Values estimated by a neural network for possibly hypothetical materials (not first-principles results)

crystal  space group  functional  interband ε2 (1.25 eV)
AlRhZr₄  I422, No. 97  ML-r2SCAN  41.6
TaTi₃Zr  C2/m, No. 12  ML-r2SCAN  35.8
Ge₂Pd₆Se₂₀V₃  Fmmm, No. 69  ML-r2SCAN  12.5
Nb₄Si₅W  P4/mmm, No. 123  ML-r2SCAN  32.7